These notes report only estimates from a machine-learned model of what the named methods would give, not calculations or measurements. Some random noise has been added.

We report the ML-predicted r2SCAN work of adhesion (energy per area to part the interface into relaxed surfaces, leaving the impurity where the energy is lower) for a film of Al (111) on N-terminated Ti3AlN (001) with 0.83 ML of C at the interface (remark: not checked against measurements) as 1.29 J/m².
This section concerns a substitutional Mg atom sitting between the TaGe2 film and the Si (001) surface (remark: an idealized interface), whose segregation energy (energy change on moving the dopant from inside the semiconductor to its most stable interface site) in ML-predicted r2SCAN is -2.53 eV.
Our ML-predicted HSE06 estimate of the stepwise interstitial binding energy for Hf at an interstitial site attached to a vacancy whose nearest neighbours include one Si in diamond-cubic Ge (remark: all defects neutral) is 3.2 eV.
As for a complex of a N vacancy defect and Ag substituting for N in sinoite (disilicon dinitride oxide), the binding energy (positive if they attract) (between neutral defects) with ML-predicted HSE06 comes out at 2.23 eV.
The E_b for neutral pair from neutral constituents (isolated defects minus complex) for Fe_B-Nb_i in hexagonal boron nitride, according to ML-predicted HSE06, is 2.9 eV.
